According to ML-r2SCAN+rVV10, the YS2(20-1) surface [C2/m, no. 12] has a surface energy of 0.57 J/m2. At the ML-r2SCAN meta-GGA level, the Tl2Ta3NbO11(101) surface [C2221, no. 20] shows a surface energy of 0.88 J/m2. At the ML-r2SCAN meta-GGA level, the TiNbS6(10-2) surface [P-1, no. 2] shows a surface energy of 0.17 J/m2. According to ML-r2SCAN+U, the SnTiO3(10-17) surface [R-3, no. 148] has a surface energy of 0.45 J/m2. According to ML-r2SCAN meta-GGA, the Sc3Ti2Mn4Zn2Ga4(013) surface [Amm2, no. 38] has a surface energy of 1.60 J/m2. According to ML-r2SCAN meta-GGA, the (10-13) surface of HfNb2Fe9 [P3m1] has a surface energy of 2.63 J/m2. At the ML-r2SCAN+rVV10 level, the K2Pt(CO)6(10-11) surface [P-31m, no. 162] shows a surface energy of 0.21 J/m2. According to ML-r2SCAN meta-GGA, the GeTe3(01-18) surface [R-3m, no. 166] has a surface energy of 0.17 J/m2. At the ML-r2SCAN meta-GGA level, the BaMg2GaGe(001) surface [I4mm, no. 107] shows a surface energy of 0.77 J/m2. According to ML-r2SCAN meta-GGA, the (11-3) surface of SrSmFeRuO6 [Pc] has a surface energy of 1.38 J/m2. At the ML-r2SCAN meta-GGA level, the La5Si3N9(110) surface [Cmce, no. 64] shows a surface energy of 1.37 J/m2. At the ML-r2SCAN meta-GGA level, the (112) surface of Ba2Zn [I4/mmm] shows a surface energy of 0.42 J/m2.